# Surrogate-model predictions for real and hypothetical materials (not simulated directly)

| Crystal | Symmetry | Method | Result |
|---|---|---|---|
| barium disilicate (BaSi2O5) | Cm, No. 8 | ML-HSE | ε_∞ 2.6 |
| ZnGe(BO3)2 | R-3 | ML-r2SCANh | ε_∞ 3.3 |
| MgMo6O12 | R-3, No. 148 | ML-r²SCAN | electronic contribution to the dielectric constant from r2SCAN 7.1 |
| LiBe4Ga2AgTe8 | P1 | ML-r²SCAN | electronic contribution to the dielectric constant from r2SCAN 7.6 |